These calculated values have been blurred a little, so none is exact

- ferroelectric orthorhombic HfO2, strontium–lanthanum defect pair (Sr_Hf–La_Hf): approximate HSE transition level above valence band (-1/-3) 1.44 eV